{"formula": "Bi4OF11", "sg": "P1", "xc": "ML-r²SCAN+U and HSE06", "ionic contribution to the dielectric constant": 25}
{"formula": "orthorhombic CdO3Sr2", "sg": "Immm", "xc": "ML-DFT (r2SCAN)", "ionic contribution to the dielectric constant": 15}